Estimates, from a fitted model

Columns: ML-estimated bulk modulus K [GPa]; ML-estimated volume per atom [Å³]; ML-estimated formation enthalpy [eV/atom]
Cr2GaHO8 39 12.79 -1.7
In3Cu3As8Se6S6 35 23.3 -0.30
Ag3ScF6 58 14.43 -2.4
Co4Ni 190 11.07 -0.02
Fe2Si3 180 12.12 -0.34
Ge2Ta3B 220 14.62 -0.53
AlCr2Sn 100 15.76 -0.07
CePd4Sn12 80 23.0 -0.45
LaAsS4 (P21/c) 42 24.6 -1.1
KIr 35 30.2 0.22
LaS0.85Se0.15 90 25.3 -2.4
Nd1.1La0.9Sn2O7 180 13.58 -2.9
Cr0.01Ba0.99Br2 27 34.4 -2.6
MoCl6 11 25.9 -0.9
NdLuO3 160 14.19 -3.8
TbRhP 140 17.67 -1.3